Crystal & Space group & System & Theory & Formation energy [eV] \\
\hline
V2SnC & P63/mmc & neutral Sn vacancy, Sn-rich & ML-r2SCAN meta-GGA & 1.08 \\
Li2Fe3N3 & P1 & neutral N vacancy, N-rich & ML-r2SCAN meta-GGA & 1.46 \\